Compound	Symmetry	Case	Functional	Remark	Result
Ga2 Mg1 Pt2 Rh1 Y3	Amm2, No. 38	-	ML-r2SCAN meta-GGA	-	rigidity modulus 34.5 GPa
CoSi2(111)/ML MoSi2N4 junction	-	-	ML-r2SCAN+rVV10 with HSE06 band edges	this method failed a lab check	Schottky barrier Φ_n 1.29 eV
a-AlBO3/GaN interface	-	-	ML-r2SCAN with hybrid band edges	a learned potential made the glass; this method failed a lab check	conduction band offset (AlBO3 relative to GaN) 3.80 eV
BaAgBiSe3 (barium silver bismuth selenide)	P21/c, No. 14	-	ML-HSE06 hybrid DFT	-	predicted band gap E_g 1.52 eV
Ba solute in hcp Co at 800 K	-	-	ML-r2SCAN meta-GGA	-	grain boundary segregation free energy -2.04 eV
Cs2CaCdI3Cl3	C2/c	-	ML-HSE06 hybrid DFT	-	predicted band gap E_g 4.04 eV
H11 N1 O8	P21/c, No. 14	-	ML-HSE06 hybrid DFT	-	predicted band gap E_g 6.24 eV
C1 O2	R-3c, No. 167	V_O	ML-DD-RSH-CAM	further charges may be stable	(+/0) CTL above the VBM 4.35 eV